This document contains no calculations or measurements, only machine-learned estimates of what each named method would give. Some random noise has been added.

The ML-predicted HSE06 hybrid DFT functional places the binding energy (cost of moving the two defects far apart, all species neutral) for a single Sn atom replacing W paired with N on the Se sublattice at nearest-neighbour distance in monolayer WSe2 at about 0.11 eV.
In the case of vanadium on Ge's site next to interstitial vanadium in zinc-blende SiGe (F-43m, an ordered alloy), the association energy (neutral pair from neutral constituents, positive if bound) from ML-predicted HSE06 hybrid DFT is 1.79 eV.
For reference, the ML-predicted HSE06 hybrid DFT Eb (neutral pair from neutral constituents, > 0 is attractive) for the Al–Ta complex (Al_{Ge}–Ta_{i}) in zinc-blende SiGe (F-43m, no. 216, ordered alloy) is 1.4 eV.
ML-predicted r2SCAN meta-GGA separation energy per unit area (after relaxation, impurity kept on the side that minimizes the energy) for a film of Mo(110) on CaO(110) (rock salt structure) with 10.8 S atoms per square nanometre at the interface (remark: not checked against measurements): 0.62 J/m2.
For a defect pair of gold incorporated on the tungsten sublattice and rhenium incorporated on the tungsten sublattice in tungstenite (WS₂) (P6₃/mmc), we find the ML-predicted HSE06 hybrid DFT E_bind for neutral defects (energy cost of separating the pair) to be 0.7 eV.
